Surrogate-model predictions

monoclinic HfO2 in P21/c, As on the O sublattice immediately neighbouring an extra H atom between lattice sites by ML-estimated HSE06 → charge-neutral pair binding energy 4.01 eV
SiC in F-43m, Ni_C bound to a nearest-neighbour C vacancy, q = +2, 3C by ML-estimated r2SCAN → diffusion barrier 5.82 eV
diamond cubic Si in Fd-3m, one Na atom in an interstitial position next to a single N interstitial by ML-HSE06 → stabilization energy of the pair in N_i(+1) + Na_i(+1) → N_i–Na_i(+2) 0.16 eV
monoclinic ZrO2, Fe_Zr substitution paired with a Fe_Zr substitution by ML-estimated HSE06 (remark: shallow levels aren't counted) → position of the 0/-1 level above the VBM 1.34 eV
Al2O3 in R-3c, migration of interstitial Si, corundum, charge +2 by surrogate r2SCAN → migration barrier 2.7 eV
α-quartz SiO2, Nb on Si's site next to S on O's site by ML-estimated HSE06 → binding energy associated with Nb_Si(+1) + S_O(+1) → Nb_Si–S_O(+2) -0.46 eV